Output of a DFT surrogate for real and hypothetical materials.

When Tl and Cr on each other's sites in TlCrP2S7 [C2] (charge: 0) is calculated with ML-r2SCAN+rVV10, the close anti-site pair energy is 2.1 eV.

We ran ML-r2SCAN on K3Sc6PSeO13 [P21/m] (remark: without LO-TO splitting) and found that its top zone-centre optical mode is 981 cm^-1.

When the (001) surface of In2Pb2As [P-4m2] is calculated with ML-r2SCAN, the ΔE_H* (r2SCAN) is 0.3 eV.

We ran ML-r2SCAN+rVV10 on Si3Ge(210) [diamond structure (310)] with a Nb2AlC(0001) overlayer, coincidence cell 2 (remark: this method failed a lab check) and found that its work of separation (WoS) is 3.9 J m⁻².

When SbH3Si2O4Cl6 [Cc] is calculated with ML-r2SCAN+rVV10, the hole eff. mass is 8 m0.

When SiTiZrIn [P4/nmm] is calculated with ML-r2SCAN, the predicted energy gap is 0.0 eV.

When non-crystalline SiCaOxNy (Si:Ca = 92:8, O:N = 50:50) is calculated with ML-r2SCAN with HSE06's shift (remark: a learned potential made the glass; this method failed a lab check), the predicted Tauc gap is 5.1 eV.

When non-crystalline Ge0.89Al0.11O1.945 is calculated with ML-r2SCAN with HSE06's shift (remark: a learned potential made the glass; this method failed a lab check), the predicted Tauc gap is 4.8 eV.

When Ti8NbGe6C4 [R3m] is calculated with ML-r2SCAN, the direction-averaged coefficient of linear thermal expansion (CLTE) at 300 K is 8 ppm/°C.

When 1L phosphorene in contact with hafnium(0001) is calculated with ML-r2SCAN+rVV10, the unrelaxed interfacial cleavage energy is 5.0 J m⁻².

When a largely disordered SrZr/amorphous hafnium silicate gate stack, interfacial oxygen 7 nm⁻² is calculated with ML-r2SCAN (remark: a learned potential made the glass), the work of separation with slabs frozen at the interface geometry is 2.6 J m⁻².

We ran ML-r2SCAN+rVV10 on NbSbXeF16 [P-1] and found that its K0 is 14 GPa.

We ran ML-r2SCAN on Mn3Pd12Zn [P4/mmm] and found that its predicted energy gap is 0.0 eV.

When the (001) surface of CdMg4Te5 [I-4m2] (from the bulk band edges) is calculated with ML-r2SCAN+rVV10, the VBM depth below vacuum is 5.9 eV.

We ran ML-DD-RSH-CAM on substitutional N on the S site in Er3CuSnS7 [P63] (remark: further charges may be stable; 4f levels left out) and found that its acceptor ionization energy (−1/0) is 1.4 eV.

We ran ML-r2SCAN with HSE06 band edges on LaPt2 on CdSe(0001) (remark: this method failed a lab check) and found that its electron Schottky barrier is -0.5 eV.